Estimates, from a fitted model

Columns: ML-estimated fundamental gap [eV]; ML-estimated Debye characteristic temperature [K]; ML-estimated T_m [K]; ML-estimated bulk modulus B [GPa]
Li2CoSi3S8 | 2.58, 320, 1086, 34.5
IrLi0.98K0.02O6Sr3 | 0.44, 363, 1671, 103
Bi8I2O11 | 2.56, 183, 1142, 39.7
In5Sn3S12 | 1.39, 229, 1108, 40.3
Ba9Ti3Sb2N8 | 1.01, 233, 1511, 47.3
KAg6Ge2Sb3S12 | 2.04, 189, 855, 31.3
Eu3Co2S6 | 1.16, 264, 1494, 66
CsErCdSe3 (Cmcm) | 2.54, 164, 1433, 25.2
Rb3Nd3P4Se16 | 2.18, 173, 1078, 22.4
InAgTe0.1S1.9 | 1.84, 202, 1202, 51
La2CdO4 | 3.93, 344, 1923, 112
EuSbO4 | 3.71, 407, 1839, 152
SrTa2V2S11 | 0.70, 241, 1332, 37.1
Na0.2Si0.8O2 | 6.93, 531, 1241, 58
Cu1.94Bi0.06O | 2.24, 178, 1442, 109
Cd2SeO | 1.50, 192, 1393, 72